At the ML-r2SCAN+U level, Sr$_{2}$MnMoO$_{6}$ in P1, triclinic (remark: without LO-TO splitting) shows a top zone-centre optical mode of 774 1/cm.
According to ML-r²SCAN, the (110) surface of K4CuIn5Se10 in I-4 (from the bulk band edges) has an ionization potential (IP) of 4.6 eV.